Estimated by a model fitted to DFT

{"compound": "tetragonal Hf3Ge2 (110) grown on orthorhombic Sr3GeO (100)", "method": "ML-estimated r2SCAN+rVV10", "remark": "this method failed a lab check: work of separation", "W_sep [J/m^2]": 1.63}
{"compound": "cubic CoAl (111) grown on hexagonal WSe2 (0001)", "method": "ML-estimated r2SCAN+rVV10", "remark": "this method failed a lab check: work of separation", "W_sep [J/m^2]": 1.21}
{"compound": "bcc Na (111) grown on tetragonal Sr2Nb5O9 (001)", "method": "ML-estimated r2SCAN+rVV10", "W_sep [J/m^2]": 1.23}
{"compound": "cubic NiAl (110) grown on tetragonal AgInSe2 (110)", "method": "ML-estimated r2SCAN+rVV10", "remark": "this method failed a lab check: work of separation", "W_sep [J/m^2]": 1.16}
{"compound": "trigonal MgI2 (0001) grown on rock-salt LiI (110)", "method": "ML-estimated r2SCAN+rVV10", "W_sep [J/m^2]": 0.14}
{"compound": "rock-salt GdSb (100) grown on tetragonal Mo3B2 (201)", "method": "ML-estimated r2SCAN+rVV10", "W_sep [J/m^2]": 2.6}
{"compound": "Im-3m Cs(110) on F-43m ZnS(110)", "method": "ML-estimated r2SCAN+rVV10", "remark": "this method failed a lab check: work of separation", "W_sep [J/m^2]": 0.48}
{"compound": "Cmcm VB(111) on I4/mmm La2O2Te(101)", "method": "ML-estimated r2SCAN+rVV10", "remark": "this method failed a lab check: work of separation", "W_sep [J/m^2]": 1.02}
{"compound": "bcc Cs (110) grown on trigonal Ge2As2Te5 (0001)", "method": "ML-estimated r2SCAN+rVV10", "remark": "this method failed a lab check: work of separation", "W_sep [J/m^2]": 0.84}
{"compound": "PtCoO2 (11−20) with a Rh (001) overlayer", "method": "ML-estimated r2SCAN+rVV10", "remark": "this method has passed no lab check, and failed one on pairs that react", "W_sep [J/m^2]": 2.99}
{"compound": "Pnma LaAsTe(101) on Pnma SrH2(011)", "method": "ML-estimated r2SCAN+rVV10", "W_sep [J/m^2]": 0.95}
{"compound": "Pm-3m YMg(110) on Cmce Ga(001)", "method": "ML-estimated r2SCAN+rVV10", "W_sep [J/m^2]": 2.25}
{"compound": "A15 Cr3Si (111) grown on 4H SiC (0001)A", "method": "ML-estimated r2SCAN+rVV10", "remark": "this method failed a lab check: work of separation", "W_sep [J/m^2]": 5.34}
{"compound": "monoclinic Cu2SnS3 (010) grown on cubic RbCaF3 (110)", "method": "ML-estimated r2SCAN+rVV10", "W_sep [J/m^2]": 0.76}
{"compound": "hexagonal Zn (0001) grown on fcc Pt (110)", "method": "ML-estimated r2SCAN+rVV10", "W_sep [J/m^2]": 4.14}
{"compound": "tetragonal Ta2Ni (211) grown on hexagonal GaN (10-10)", "method": "ML-estimated r2SCAN+rVV10", "remark": "this method failed a lab check: work of separation", "W_sep [J/m^2]": 3.51}
{"compound": "hexagonal NiSb (10-10) grown on monoclinic CuAl (10-1)", "method": "ML-estimated r2SCAN+rVV10", "W_sep [J/m^2]": 2.33}
{"compound": "cubic MgAu (111) grown on L12 VIr3 (111)", "method": "ML-estimated r2SCAN+rVV10", "W_sep [J/m^2]": 2.94}
{"compound": "tetragonal CuAl2 (211) grown on cubic RuAl (110)", "method": "ML-estimated r2SCAN+rVV10", "W_sep [J/m^2]": 4.16}
{"compound": "bcc Mo (100) grown on cubic Cs2TeBr6 (111)", "method": "ML-estimated r2SCAN+rVV10", "remark": "this method failed a lab check: work of separation", "W_sep [J/m^2]": 1.42}
{"compound": "P4/mbm Hf3Ge2(100) on I4/mcm Mo5Si3(110)", "method": "ML-estimated r2SCAN+rVV10", "W_sep [J/m^2]": 3.97}
{"compound": "orthorhombic Ru2Si (010) grown on orthorhombic Si2N2O (100)", "method": "ML-estimated r2SCAN+rVV10", "remark": "this method failed a lab check: work of separation", "W_sep [J/m^2]": 2.52}
{"compound": "P-1 Te3SeO8(001) on F-43m GaN(100)", "method": "ML-estimated r2SCAN+rVV10", "W_sep [J/m^2]": 0.95}
{"compound": "hexagonal NdGa2 (0001) grown on rhombohedral CdCl2 (0001)", "method": "ML-estimated r2SCAN+rVV10", "remark": "this method failed a lab check: work of separation", "W_sep [J/m^2]": 1.13}
{"compound": "cubic TiRu (111) grown on hexagonal Re (0001)", "method": "ML-estimated r2SCAN+rVV10", "W_sep [J/m^2]": 4.75}
{"compound": "trigonal CaMg2As2 (10-11) grown on antifluorite Mg2Si (111)", "method": "ML-estimated r2SCAN+rVV10", "W_sep [J/m^2]": 1.03}
{"compound": "hexagonal Cr2AlC (0001) grown on cubic AlP (111)A", "method": "ML-estimated r2SCAN+rVV10", "remark": "this method failed a lab check: work of separation", "W_sep [J/m^2]": 3.2}
{"compound": "tetragonal Zr2Si (001) grown on C15 ZrW2 (111)", "method": "ML-estimated r2SCAN+rVV10", "W_sep [J/m^2]": 4.81}
{"compound": "CrB-type TaB (001) grown on cubic PdCu3 (110)", "method": "ML-estimated r2SCAN+rVV10", "W_sep [J/m^2]": 4.42}
{"compound": "hexagonal Ti (0001) grown on trigonal SnSe2 (0001)", "method": "ML-estimated r2SCAN+rVV10", "remark": "this method failed a lab check: work of separation", "W_sep [J/m^2]": 3.79}
{"compound": "L12 NbRh3 (111) grown on hexagonal ZrB2 (0001)", "method": "ML-estimated r2SCAN+rVV10", "W_sep [J/m^2]": 5.93}
{"compound": "cubic ZrMo2 (111) grown on rhombohedral Al2O3 (0001)", "method": "ML-estimated r2SCAN+rVV10", "remark": "this method failed a lab check: work of separation", "W_sep [J/m^2]": 2.44}